# A fitted model's guesses for possibly hypothetical materials

| crystal | symmetry | case | method | remark | result |
|---|---|---|---|---|---|
| AlAs0.8125Sb0.1875/In0.5Al0.5P on Ge(110) | - | - | ML-HSE06 + SOC | this method failed a lab check | electron barrier from the first layer into the second 0.13 eV |
| Sc2Se3 | Fddd | Zn on Sc's site | an ML model of the study of a defect (r2SCAN, against HSE06's band edges) | further charges may be stable | defect's formation energy in mid-gap, under the growth that favours it 0.87 eV |
| Rh<sub>2</sub>Sb<sub>2</sub>Zr | I4/mmm | - | ML-r2SCAN, from the Fermi surface | - | mean plasma frequency 3.79 eV |
| AuInMoS4 | P-1 | Nb on Mo's site, in the growth that favours it most | ML-r2SCAN with HSE06 band edges | further charges may be stable | formation energy with Fermi level in mid gap 0.42 eV |